Estimates, from a fitted model

# ML-estimated phonon thermal conductivity [W/mK]; ML-estimated θ_D [K]
K2ReBr4O2 | 0.52 130
EuZn2Cl2 (europium zinc chloride) | 2.2 230
FeSb2Se (space group Im-3, No. 204) | 3.0 260
CdAg2GeTe4 | 0.66 160
Ta0.81Co0.9Ni0.1Sb (tantalum cobalt nickel antimonide) | 2.5 310
Al4Ge3 (aluminum germanide) | 3.9 380
KLaTe4 (potassium lanthanum telluride) | 1.1 170
YbZn1.7Mg0.3Sb2 (ytterbium zinc magnesium antimonide) (space group P-3m1, No. 164) | 1.8 200